{"compound": "interface of indium phosphide with ZnxCd1−xS (x = 0.375) grown on Si0.75Ge0.25(001)", "method": "ML-HSE06 + SOC", "remark": "this method failed a lab check", "VBO (first layer relative to the second layer) [eV]": 1.15}
{"compound": "GeSi3S8", "space_group": "P-4", "method": "ML-r²SCAN+rVV10, quasi-harmonic to first order", "α_V/3 at 300 K (r2SCAN) [ppm/°C]": 9.2}